Learned estimates of DFT results for materials that may not exist (not calculations).

When amorphous Hf0.72Lu0.17Ca0.11Ox is calculated with ML-r²SCAN with HSE06's shift (remark: a learned potential made the glass; this method failed a lab check), the predicted optical band gap (Tauc) is 5.53 eV.

We ran ML-r²SCAN with HSE06's shift on amorphous Ga–Se–S (25 at.% Ga, 32 at.% Se and 43 at.% S) (remark: a learned potential made the glass; this method failed a lab check) and found that its predicted optical band gap (Tauc) is 1.62 eV.

When amorphous Lu-Al-O-N (cation ratio Lu:Al = 56:44, N/(N+O) = 0.42) is calculated with ML-r²SCAN with HSE06's shift (remark: a learned potential made the glass; this method failed a lab check), the predicted optical band gap (Tauc) is 3.73 eV.

When amorphous Ge-P-O-N (cation ratio Ge:P = 77:23, N/(N+O) = 0.3) is calculated with ML-r²SCAN with HSE06's shift (remark: a learned potential made the glass; this method failed a lab check), the predicted optical band gap (Tauc) is 3.95 eV.

When amorphous S55Si20Te25 is calculated with ML-r²SCAN with HSE06's shift (remark: a learned potential made the glass; this method failed a lab check), the predicted optical band gap (Tauc) is 1.21 eV.

We ran ML-r²SCAN with HSE06's shift on amorphous Sb–Te–S (17 at.% Sb, 62 at.% Te and 21 at.% S) (remark: a learned potential made the glass; this method failed a lab check) and found that its predicted optical band gap (Tauc) is 0.61 eV.

We ran ML-r²SCAN with HSE06's shift on amorphous In–Ge–Si–Te (17 at.% In, 19 at.% Ge, 3 at.% Si and 61 at.% Te) (remark: a learned potential made the glass; this method failed a lab check) and found that its predicted optical band gap (Tauc) is 0.65 eV.

We ran ML-r²SCAN with HSE06's shift on amorphous Nb42Si30Ga28 oxide (remark: a learned potential made the glass; this method failed a lab check) and found that its predicted optical band gap (Tauc) is 4.54 eV.